Provenance: each value below was estimated by a machine-learned model emulating the named method, and none was calculated or measured. Some random noise has been added.

For the Sn(100)/Co-terminated CoSi(111) stack with 0.43 ML of C between the layers (remark: not checked against measurements), we find the ML-DFT (r2SCAN) relaxed separation work (lower of the values for leaving the impurity on the film or on the substrate) to be 1.22 J m⁻².
In the case of a film of Al(001) on MoSi2(001) with S impurities at 5.4e14 cm⁻² at the interface (remark: not checked against measurements), the relaxed work of separation from ML-DFT (r2SCAN) is 0.49 J m⁻².
Note that the ML-DFT (r2SCAN) relaxed separation energy per unit area for an interface holding 13.0 atoms/nm² of N between CuZn(110) and TaSi2(11-21) (remark: not checked against measurements) is about 1.2 J m⁻².
ML-r²SCAN+rVV10 impurity-modified work of separation for an interface holding P at a dose of 9.4e14 cm^-2 between Cu(001) and YOF(0001) (remark: this method failed a lab check: a work of adhesion's change between two substrates): 0.5 J m⁻².
Within the ML-DFT (r2SCAN) approximation, the relaxed interfacial work of separation for the Rh(111)/MoN(10-11) stack with 3.1 atoms of C per square nanometre between the layers (remark: not checked against measurements) takes the value 2.6 J m⁻².
ML-r²SCAN+rVV10 predicts the work of separation (relaxed separated slabs minus the joined interface, per unit area, with the impurity on its preferred side) for the Cd(0001)/tetragonal zirconia-type HfO2(001) interface with an amount of B equivalent to 0.42 ML (remark: this method failed a lab check: a work of adhesion's change between two substrates) to be 0.57 J m⁻².
Checked the ML-DFT (r2SCAN) film-substrate work of separation (including relaxation, with the impurity remaining on the surface where it is more stable) for LaB6(111) coated with Al(111), with 7.8 S atoms per square nanometre at the boundary (remark: not checked against measurements) and got 0.1 J m⁻².
ML-r²SCAN+rVV10 predicts the work of separation (relaxed separated slabs minus the joined interface, per unit area, with the impurity on its preferred side) for W(110) bonded to ZrN(001) with C at 2/3 monolayer coverage in between (remark: this method has passed no lab check, and failed one on pairs that react) to be 3.2 J m⁻².
This section concerns an interface holding S at 0.60 monolayer coverage between Ni(001) and tetragonal zirconia-type ZrO2(101) (remark: not checked against measurements), whose impurity-modified work of separation in ML-DFT (r2SCAN) is about 0.3 J m⁻².
Note that the ML-r²SCAN+rVV10 relaxed film-substrate work of separation for a layer of Zn(0001) on a substrate of LaScO3(100) with B at an areal density of 4.4 nm^-2 sandwiched between them (remark: this method failed a lab check: a work of adhesion's change between two substrates) is about 1.3 J m⁻².
For a system consisting of an interface holding 6.5 S atoms per square nanometre between Au(111) and Ti-terminated Ti2SC(0001) (remark: not checked against measurements), the ML-DFT (r2SCAN) work of separation after relaxation is about 0.3 J m⁻².
